compound & space group & case & functional & remark & result \\
\hline
monoclinic anhydrous zinc sulfate (ZnSO$_4$) & P2/c & (010) face & ML-r2SCAN & - & specific surface energy 0.36 J m-2 \\
orthorhombic PdPtAu$_{14}$ & Amm2 & - & ML-r2SCAN & without LO-TO splitting & highest phonon wavenumber at q = 0 (without LO–TO splitting) 175 cm^-1 \\
delafossite CuMnO$_2$ & R-3m & (0001) face & ML-RPBE & - & RPBE-calculated hydrogen adsorption energy ΔE_H* -0.24 eV \\
CsLaCdSe3 & Cmcm & - & ML-r2SCAN+rVV10 & - & bulk elastic modulus 24.0 GPa \\
trigonal KNaMg$_{11}$O$_{10}$F$_4$ & P-3m1 & - & ML-r2SCAN & - & G-modulus 72 GPa \\
rhombohedral ordered K$_{0.5}$Na$_{0.5}$CaCl$_3$ & R3 & - & ML-r2SCAN+rVV10 & - & m$_e$* 0.46 mₑ \\
orthorhombic La$_8$Ga$_2$Al & Immm & (012) face & ML-r2SCAN & - & specific surface energy 0.86 J m-2 \\
Lu5Po6S2 & Fddd & (111) surface & ML-r2SCAN+rVV10 & - & specific surface energy 0.49 J m-2 \\
Cu$_3$Au(111) bonded to Ti-terminated Ti$_2$SC(0001) & - & - & ML-r2SCAN+rVV10 & this method failed a lab check & work of separation W$_{sep}$ 4.01 J m-2 \\
trigonal barium zinc tungstate (Ba$_2$ZnWO$_6$) & P-3m1 & - & ML-r2SCAN & - & G-modulus 54 GPa \\
trigonal Li$_4$MnTaO$_6$ & P3m1 & - & ML-r2SCAN & - & formation energy -2.51 eV atom⁻¹ \\
orthorhombic ordered Mg$_{0.5}$Zn$_{0.5}$F$_2$ & Cmce & - & ML-r2SCAN & - & optical permittivity ε$_{opt}$ 2.15 \\